A fitted model's guesses for real and hypothetical materials (not first-principles results)

compound, symmetry, case, theory, remark, result
Be1 P1 Sb1 Si1, "Cc, monoclinic", -, ML-GW (G0W0 from HSE06), -, estimated bandgap 1.4 eV
O4 Sc1 Ta1 (001), "C2/m, monoclinic", from the bulk band edges, ML-DFT (r2SCAN), -, E_vac − E_VBM 7.2 eV
Rh(111) on Sr-ended SrSnO3(010) (orthorhombic perovskite structure), -, -, ML-r2SCAN+rVV10, this method failed a lab check, work of separation 1.0 J/m²
BaSrV4Cu2O14, P-1, -, ML-hybrid DFT (HSE06), -, clamped-ion dielectric permittivity ε(∞) 3.8
a-B₆₉H₇N₂₄ (2.889 g/cc), -, -, ML-r2SCAN+rVV10, a learned potential made the glass, per-atom formation energy -0.2 eV per atom
Ga, Fm-3m, dilute V solute, ML-DFT (r2SCAN), -, solution energy relative to the elemental solute -0.4 eV
Zr5Ge2C3, R-3m, -, ML-DFT (r2SCAN), -, formation energy from the elements -1.0 eV per atom
CaMgSn, P63/mmc, -, ML-DFT (r2SCAN), -, ρ(300 K) 58 μΩ-cm
La2 Lu1 O6 Sr1 (113̄), "P2₁/c, monoclinic", -, ML-DFT (r2SCAN), -, E_surf 0.8 J/m²
La(111) coating on LiNbO₃(112̄0), -, -, ML-r2SCAN+rVV10 with HSE06 band edges, -, barrier height Φ_Bn 0.6 eV
As1 O1 Si1, "P1, triclinic", -, ML-r2SCAN+rVV10, -, estimated bandgap 0.2 eV
TiAl(101) coating on Co-terminated CoSi(111), -, -, ML-r2SCAN+rVV10, this method failed a lab check, work of separation 3.7 J/m²
interface of Hg₀.₂₅Cd₀.₇₅S₀.₈₁₂₅Se₀.₁₈₇₅ with In₀.₅₆₂₅Al₀.₄₃₇₅As₀.₉₃₇₅P₀.₀₆₂₅ grown on InP(001), -, -, ML-HSE06 with spin–orbit coupling, this method failed a lab check, VBM of Hg₀.₂₅Cd₀.₇₅S₀.₈₁₂₅Se₀.₁₈₇₅ relative to In₀.₅₆₂₅Al₀.₄₃₇₅As₀.₉₃₇₅P₀.₀₆₂₅ -0.8 eV
Cd1 Cs1 I5 K2, "I4/mcm, tetragonal", -, ML-hybrid DFT (HSE06), -, estimated bandgap 3.5 eV
Ni5Al4Si, P4/mmm, -, ML-DFT (r2SCAN), -, incompressibility 184 GPa
amorphous Ge28Te14Si15Se32S11, -, -, an ML model of a learned potential, -, density (d) 3.9 g/cm³